Estimated by a model fitted to DFT

compound  space group  system  method  result
gallium antimonide-I  -  Mn interstitial adjacent to a Cl interstitial (Mn_i–Cl_i)  ML-estimated DFT-HSE06  pair binding energy (isolated defects minus complex) for (Cl_i-Mn_i)⁺¹ formed from Cl_i⁰ + Mn_i⁺¹ 0.63 eV
monoclinic zirconia  P2_1/c  C interstitial adjacent to Zr-site Ti (C_i–Ti_Zr)  ML-predicted DFT-HSE06  pair binding energy (isolated defects minus complex) for Fermi energy at mid-gap 0.83 eV
3C-silicon carbide  -  C-site Cl adjacent to Si-site As (Cl_C–As_Si)  estimated DFT-HSE06  pair binding energy (isolated defects minus complex) for (As_Si-Cl_C)⁺³ formed from As_Si⁺¹ + Cl_C⁺² -0.73 eV
rutile GeO2  P42/mnm  Al on Ge's site next to Lu on Ge's site  surrogate DFT-HSE06  pair binding energy (isolated defects minus complex) for neutral defects 0.85 eV